Estimates, from a fitted model

# ML-estimated energy gap [electronvolts]; ML-estimated polycrystalline Young's modulus [GPa]; ML-estimated atomic volume [Å³ per atom]; ML-estimated melting point T_m [K]; ML-estimated total thermal conductivity [W/(cm K)]
Nb$_3$HfDy$_3$O$_{14}$ | 4.43 177 12.29 2066 0.0197
Mg$_2$Ba$_2$Li$_2$Ge$_2$N$_6$ | 2.95 145 13.79 1426 0.0250
Pb$_{2.93}$Ni$_{0.07}$O$_4$ | 2.04 53 17.93 1010 0.0126
PbS$_{0.21}$O$_{0.79}$ | 1.66 37.9 21.9 1061 0.0189
orthorhombic AgZrRbS$_3$ (Cmcm) | 1.79 54 23.9 1272 0.0077
Zn0.24Mg2.76PN | 1.77 162 14.85 1645 0.0427
Ca$_2$As | 0.70 76 27.0 1824 0.0251
Rb$_{0.3}$K$_{0.7}$F | 10.24 39.7 20.1 1051 0.0251
ZnMn$_2$SO$_6$ | 4.82 81 12.30 1302 0.0195
In$_{0.84}$Al$_{1.16}$CdSe$_4$ | 2.50 48.3 26.7 1314 0.0146
Ag$_5$Tm$_3$Se$_3$CO$_6$ | 2.06 81 15.91 1371 0.0087
Rb$_2$Na$_{0.5}$K$_{0.5}$FeCl$_6$ | 2.19 24.1 27.5 765 0.0105
Cs$_{0.36}$Cu$_{5.64}$PS$_5$Br | 2.30 60 18.85 1087 0.0063
In$_5$Zn$_4$KS$_{12}$ | 2.64 56 22.9 1267 0.0204
tetragonal Cu$_2$Zn$_{0.45}$Cd$_{0.55}$SnS$_4$ (I-4) | 1.38 71 20.7 1223 0.0297
CrAg(PTe3)2 | 0.35 34.0 28.0 878 0.0119
SnH$_{22}$Pt$_2$C$_{16}$Cl$_6$F$_2$ | 2.75 13.1 12.31 431 0.0153
In$_2$Ca$_3$P$_4$ | 1.48 82 24.1 1517 0.0259
Gd$_{0.4}$Nd$_{3.6}$InSbS$_9$ | 1.99 75 23.1 1468 0.0065
SnSc$_4$Te$_7$ | 0.51 64 29.6 1466 0.0115
Na$_2$Zn$_{0.8}$Mg$_{0.2}$V$_2$O$_7$ | 2.92 58 14.28 1026 0.0196
Zn(BeP)2 | 1.60 148 14.09 1660 0.083
SnY$_4$Te$_4$ | 0.40 67 31.8 1952 0.0134
rhombohedral Fe$_3$PO$_{1.4}$S$_{5.6}$ (R3m) | 1.61 64 19.20 1158 0.0268